Estimated by a model fitted to DFT

* cubic SrPd2 (100)/orthorhombic Y3Ge5 (011) interface: ML-r2SCAN+rVV10 work of separation 2.57 J m-2
* tetragonal HgCdTe2 (100) [zincblende (110)]/orthorhombic KO (010) interface: ML-r2SCAN+rVV10 work of separation 0.31 J m-2
* Pmn21 Ag3AsS4(010) on P-3m1 Ho2O2Se(0001): ML-r2SCAN+rVV10 work of separation 0.58 J m-2
* wolframite-type InNbO4 (010)/cubic NaCl (100) interface: ML-r2SCAN+rVV10 work of separation 0.4 J m-2
* cubic Pd3Sn (110)/face-centered cubic Pt (100) interface: ML-r2SCAN+rVV10 work of separation 3.65 J m-2
* orthorhombic BiTi8O7 (010)/tetragonal ZrAl3 (001) interface: ML-r2SCAN+rVV10 work of separation 2.04 J m-2
* monoclinic TaSb2 (10-1)/tetragonal Nb5Se4 (100) interface: ML-r2SCAN+rVV10 work of separation 0.45 J m-2
* scheelite HfGeO4 (112)/rhombohedral CuRhO2 (10-14) interface: ML-r2SCAN+rVV10 work of separation 1.65 J m-2
* antifluorite K2S (110)/polar orthorhombic ZrO2 (100) interface: ML-r2SCAN+rVV10 work of separation 0.83 J m-2
* Fm-3m Ni(110) on R3m BaTiO3(11-20): ML-r2SCAN+rVV10 (remark: this method failed a lab check: work of separation) work of separation 1.4 J m-2
* rutile-type RuO2 (100)/B2 TlCl (110) interface: ML-r2SCAN+rVV10 (remark: this method failed a lab check: work of separation) work of separation 0.57 J m-2
* cubic BaTe (100)/cubic Ca3BiN (100) interface: ML-r2SCAN+rVV10 work of separation 0.81 J m-2
* monoclinic Cu6Sn5 (001)/tetragonal ZrSiS (001) interface: ML-r2SCAN+rVV10 work of separation 0.81 J m-2
* orthorhombic Ba2ZnAs2 (010)/B1 NaH (100) interface: ML-r2SCAN+rVV10 work of separation 0.35 J m-2
* β-Co (100)/stannite-type Cu2CdSnTe4 (001) interface: ML-r2SCAN+rVV10 (remark: this method failed a lab check: work of separation) work of separation 1.95 J m-2
* orthorhombic Ca3SiO (001)/B3 BeTe (110) interface: ML-r2SCAN+rVV10 work of separation 1.1 J m-2
* cubic YPt3 (110)/cubic YPo (100) interface: ML-r2SCAN+rVV10 work of separation 2.89 J m-2
* cubic LaNi2 (100)/monoclinic InTaO4 (110) interface: ML-r2SCAN+rVV10 (remark: this method failed a lab check: work of separation) work of separation 3.01 J m-2
* tetragonal ZrS (001)/trigonal MgI2 (01-11) interface: ML-r2SCAN+rVV10 (remark: this method failed a lab check: work of separation) work of separation 0.31 J m-2
* cubic Mo3Ga (111)/hexagonal CdS (10-10) interface: ML-r2SCAN+rVV10 (remark: this method failed a lab check: work of separation) work of separation 2.06 J m-2
* Fddd TiSi2(001) on P-6m2 InSe(0001): ML-r2SCAN+rVV10 (remark: this method failed a lab check: work of separation) work of separation 0.54 J m-2
* cubic V3Si (100)/hcp Er (0001) interface: ML-r2SCAN+rVV10 work of separation 3.33 J m-2
* face-centered cubic Au (111)/tetragonal BaTe3 (001) interface: ML-r2SCAN+rVV10 (remark: this method failed a lab check: work of separation) work of separation 0.92 J m-2
* Pnma Ir2Si(001) on Cmcm NiB(110): ML-r2SCAN+rVV10 work of separation 3.92 J m-2